Machine-learning estimates, not calculations

m-HfO2, interstitial O immediately neighbouring the Ba-on-Hf substitution; ML-predicted HSE06; binding energy (positive if they attract) (Fermi level at the host's own trapped hole's level) 0.13 eV